Surrogate-model predictions

When NbPd₃(101) on top of V₂C(111) is calculated with ML-predicted r2SCAN+rVV10, the work of separation is 4.9 J m-2.
We ran ML-predicted r2SCAN+rVV10 on CoGe₂(110) on top of Y₃Ge₄(001) and found that its work of separation is 2.4 J m-2.
When Ag(110) on top of CsHgF₃(110) is calculated with ML-predicted r2SCAN+rVV10 (remark: this method failed a lab check: work of separation), the work of separation is 1.1 J m-2.
We ran ML-predicted r2SCAN+rVV10 on I4/m Ti5Se4(110) on I41/amd Sn(110) and found that its work of separation is 0.9 J m-2.
When CoGe₂(201) on top of Zn₂PN₃(100) is calculated with ML-predicted r2SCAN+rVV10 (remark: this method failed a lab check: work of separation), the work of separation is 1.2 J m-2.
We ran ML-predicted r2SCAN+rVV10 on Co(0001) on MgCO₃(101̄4) (remark: this method failed a lab check: a work of adhesion's change between two substrates) and found that its work of separation is 0.5 J m-2.
We ran ML-predicted r2SCAN+rVV10 on Ni₂Si(100) on top of FeNi₃(110) and found that its work of separation is 4.7 J m-2.
When P63/mmc TaS2(0001) on Pm-3m ScPt3(100) is calculated with ML-predicted r2SCAN+rVV10, the work of separation is 2.3 J m-2.